Pm-3m TbHg(111) on Pn-3m Cu2O(110); ML-r2SCAN+rVV10 with HSE06 band edges (remark: this method failed a lab check; 4f levels left out); n-type Schottky barrier height 0.48 eV